Surrogate-model predictions for possibly hypothetical materials

Calculations on Ir7CuCo8EuCa7 in Imma, No. 74 with ML-r²SCAN yield a plasma frequency ωp of 2.57 eV. With ML-TASK, we obtain for LiAg3Ta4O12 in R3 a predicted Eg of 3.17 eV. With ML-r2SCAN+rVV10, we obtain for Rb4CeCo2PtSe7 in P-1 an effective mass of electrons of 17.4 m_e. Calculations on the (110) surface of ThTi5Ga5Re2 in P4mm with ML-r²SCAN yield a surface formation energy of 1.83 J m-2. Calculations on SiAlTiOx glass (Si:Al:Ti = 57:37:6) with ML-r²SCAN (remark: a learned potential made the glass) yield an energy of formation (E_form) of -2.98 eV atom⁻¹. With ML-r²SCAN, we obtain for PtZn2Y2 in Cmmm, No. 65 a shear modulus of 30.5 GPa. Calculations on Zn2SiS4 in I-42m, No. 121 with ML-r2SCANh yield a high-frequency dielectric constant ε∞ of 4.87. Calculations on monolayer antimonene on Ga(010) with ML-r2SCAN+rVV10 with HSE06 band edges (remark: this method failed a lab check) yield an n-type SBH of 0.78 eV.